Calculated results with some random noise added

[approximate HSE06] zinc-blende ZnS (F-43m), Ag on Zn's site next to Na on Zn's site (remark: the host may rearrange around Ag_Zn–Na_Zn(+1)): donor level (0/+) below Ec = 3.47 eV
[approximate HSE06] monoclinic HfO2, Hf-site Lu next to Hf-site Zr (Lu_Hf–Zr_Hf): acceptor level (-/0) below Ec = 5.51 eV
[approximate HSE06] α-quartz SiO2 (P3221), O-site N next to an O vacancy (N_O–V_O) (remark: N_O–v_O(+2) has rearranged away from the named sites; N_O–v_O(+1) has rearranged away from the named sites): double donor level (+/2+) below Ec = 7.32 eV
[approximate HSE06] β-Si3N4 (P63/m), Mg on Si's site next to Ti on Si's site: acceptor level (-/0) below Ec = 4.65 eV